Estimated by a model fitted to DFT

| Crystal | Space group | System | Method | Result |
|---|---|---|---|---|
| monoclinic HfO2 | P21/c | C on O's site next to W on Hf's site | ML-predicted hybrid DFT (HSE06) | E_bind (> 0 is attractive) for neutral defects 3.41 eV |
| BN | F-43m | As on N's site next to Mg on B's site | ML-estimated hybrid DFT (HSE06) | E_bind (> 0 is attractive) for (As_{N}-Mg_{B})′ from As_{N}× + Mg_{B}′ -0.7 eV |